Neither calculated nor measured, every value below is a machine-learned model's estimate of what the named method would find. Some random noise has been added.

The value we adopt for the ML-predicted r2SCAN interfacial work of separation of an interface holding 1.2e15 atoms/cm² of N between Cu(001) and MgB2(10-11) (aluminium diboride structure) (remark: not checked against measurements) is 1.0 J/m2.
We consider Cu(001) in contact with CrB-type TaB(111) across an interface containing H at 12.3 atoms per nm² (remark: not checked against measurements), for which the ML-predicted r2SCAN work of separation (relaxed, with the impurity staying on whichever surface gives the lower energy) is about 1.7 J/m².
The relaxed work of separation (impurity left on the energetically preferred surface) for the In(101)/La-ended X1 oxyorthosilicate-type La2SiO5(010) stack with 1.08 ML of C between the layers (remark: this method failed a lab check: a work of adhesion's change between two substrates), according to ML-predicted r2SCAN+rVV10, is 0.4 J/m2.
Density functional theory with ML-predicted r2SCAN+rVV10 puts the interfacial work of separation for the Sb(0001)-on-Ta2Si(101) (CuAl2 structure) interface carrying a sheet density of 1.1e15 F atoms per cm² (remark: this method has passed no lab check, and failed one on pairs that react) at 0.6 J/m².
Entry for the Ag(111)/SrO-ended SrTiO3(001) (cubic perovskite structure) interface after the addition of 7.7e14 O atoms per square centimetre (remark: not checked against measurements): ML-predicted r2SCAN relaxed interfacial work of separation = about 0.9 J/m2.
For the relaxed work of separation (impurity left on the energetically preferred surface) of WSi2(001) (molybdenum disilicide structure) covered first with S at a dose of 1.3e15 cm^-2 and then with NiAl(110) (remark: not checked against measurements), ML-predicted r2SCAN yields 1.6 J/m2.
For the Pt(111)/TiSi-ended Ti5Si3(0001) (Mn5Si3 structure) interface with S impurities at 6.3e14 cm⁻² (remark: this method has passed no lab check, and failed one on pairs that react), the relaxed work of separation expected from ML-predicted r2SCAN+rVV10 is about 1.9 J/m².
Evaluating the relaxed work of separation (impurity left on the energetically preferred surface) for TiN(001) deposited over N at 0.44 monolayer coverage on Hf-ended SrHfO3(101) (orthorhombic perovskite structure) (remark: this method failed a lab check: a work of adhesion's change between two substrates) with ML-predicted r2SCAN+rVV10 gives 0.45 J/m².
As for NiAl(110) on WSi2(001) (molybdenum disilicide structure) with 3.6 atoms/nm² of F between them (remark: not checked against measurements), the work of separation (relaxed separated slabs minus the joined interface, per unit area, with the impurity on its preferred side) with ML-predicted r2SCAN comes out at 1.00 J/m².
Within ML-predicted r2SCAN, the relaxed separation work for an interface holding N at a dose of 6.1e14 cm^-2 between In(101) and Al-ended Ta2AlC(0001) (211 MAX structure) (remark: not checked against measurements) comes to 0.64 J/m2.
What does ML-predicted r2SCAN give for the relaxed interfacial work of separation of the Ag(001)/Ta-ended Ta2B(001) (CuAl2 structure) stack with O at an areal density of 9.0 nm^-2 between the layers (remark: not checked against measurements)? about 0.3 J/m².
In this work, the separation energy per unit area (after relaxation, impurity kept on the side that minimizes the energy) for the Au(111)/TaSi2(11-21) (C40 structure) stack with B at an areal density of 13.0 nm^-2 between the layers (remark: not checked against measurements) at the ML-predicted r2SCAN level is 1.1 J/m2.
The relaxed separation work (lower of the values for leaving the impurity on the film or on the substrate) obtained with ML-predicted r2SCAN for Pb(111) on Sr-ended SrVO3(001) (cubic perovskite structure) with B at a coverage of 1.67 ML trapped beneath the film (remark: not checked against measurements) is 0.6 J/m2.
With exchange and correlation described by ML-predicted r2SCAN, the relaxed separation work (lower of the values for leaving the impurity on the film or on the substrate) for the Ru(0001)/fluorite-type SrF2(110) junction incorporating 1.2e15 N atoms per square centimetre (remark: not checked against measurements) is 0.01 J/m2.
Using ML-predicted r2SCAN, we find that the interfacial work of separation for Cu(001) in contact with fluorite-type CaF2(111) across an interface containing 5.2 B atoms per square nanometre (remark: not checked against measurements) is about 0.3 J/m².
Method: ML-predicted r2SCAN+rVV10; property: work of separation (relaxed separated slabs minus the joined interface, per unit area, with the impurity on its preferred side); structure: RuAl(110) deposited over an amount of H equivalent to 1/4 ML on YOF(0001) (rhombohedral oxyfluoride structure) (remark: this method failed a lab check: a work of adhesion's change between two substrates); value: 0.4 J/m2.
